crystal, space group, functional, remark, result
BaZr4(VO4)6, R-3, ML-r2SCAN, -, electron mass (in the ab plane) 4.0 m_e
SrPd4Au, Cmmm, ML-r2SCAN, -, least unscreened plasma energy over polarisations 3.99 eV
Zn8C3Sb2N3, P-3m1, ML-r2SCAN, -, estimated band gap with spin-orbit coupling 0.00 eV
Mo(110)/SnO2(100) stack, -, ML-r²SCAN+rVV10, this method failed a lab check, contact angle 92 degrees
Y2Cr2BiMoO12, Cm, ML-HSE06, -, reflectance below the gap 0.150
DyRuBeB, P2_12_12_1, ML-r2SCAN, -, rms Fermi velocity 2.67 ×10⁵ m/s
SrPt2Si, Pnma, ML-r2SCAN, -, states at Fermi level with spin-orbit coupling 0.374 per eV per atom
Sr8Bi5Br, I-4, ML-r²SCAN+rVV10, -, estimated least direct gap 0.96 eV
CsFe(HPO3)2, P6_3mc, ML-r²SCAN+U, -, hole density of states mass 3.38 m_e
Bi2Te2Se, R3m, ML-r²SCAN+rVV10 and r²SCAN, -, largest shear thickness coupling k2 1.1 %
Ba3MgZr8NiIr, Cmc21, ML-r2SCAN, -, spin polarisation of current 3 %
Rb2Pt3S4, Fmmm, ML-r²SCAN and r²SCAN+rVV10, -, electronic polarisability 32.7 Å³ per formula unit